Estimates, from a fitted model

# ML-estimated Debye temperature [K]; ML-estimated thermal conductivity k [W/(m K)]; ML-estimated volume per atom [Å³]
Sr0.08Ba0.92SbAu 200 1.5 30.2
Cr0.74Mo0.26B2 850 33 7.98
SrAgTbIr3Se9 220 0.9 21.9
Hf1.05V0.92Nb0.08Sb 300 4.2 18.90
La2GeO4(CO3) 400 1.9 13.15
Zr2Al0.4Sb0.6C 450 19 17.25
ClCsF2 [Pnma] 150 0.67 23.3
InNiSi 350 64 16.03
CoRe2SiY 310 8.0 16.18
AsN3ScTi 570 5.8 11.80
CeFeMg2Pt 230 5.3 20.0
Ce3Ge4Pd4 [Immm] 250 4.9 20.3
Ga2Mo5Si 450 15 14.75
B2InW5 360 22 13.56
HfTeCl 180 5.8 26.0
Re3Si5Sr2 320 6.1 18.62